# Approximate values from a learned model for real and hypothetical materials (not simulated directly)

According to ML-r²SCAN, K6S2Se (Immm, no. 71) has a predicted band gap E_g of 2.48 eV. According to ML-HSE06, a Zr dopant on a Cr site in monoclinic BiCrO3 (remark: further charges may be stable) has a trap level E_t − E_v (+1/0) of 2.82 eV. According to ML-r2SCAN+rVV10 with HSE06 band edges, monolayer HfS2 on TiSe2 (remark: this method failed a lab check) has an n-SBH of 0.58 eV. According to ML-r²SCAN, a (001) slab of BaO6Ta2W (Cmcm, no. 63) has a surface energy γ of 1.04 J/m2.